Machine-learning estimates, not calculations

Q: What does estimated HSE06 give for lanthanum incorporated on the hafnium sublattice next to sodium at an interstitial site (La_Hf–Na_i) in baddeleyite-type hafnium oxide?
A: The binding energy Eb (La_Hf′ + Na_i′ → (La_Hf-Na_i)′′, energy released on pairing) is 0.12 eV.

Task: estimate the ML-HSE06 result for B on Si's site next to Sn on Si's site in 4H-SiC (space group P63mc).
Answer: binding energy Eb (EF at the VBM, energy released on pairing) 0.24 eV